According to ML-DFT-r2SCAN, the (11-20) surface of ZrCoSi (space group P-62m) has a surface energy γ of 2.4 J/m².
According to ML-r²SCAN+rVV10 with HSE06 band edges, a hexagonal SrAgP(0001)/tetragonal BaTe$_{3}$(001) stack has a valence-band offset (SrAgP minus BaTe$_{3}$) of 1.3 eV.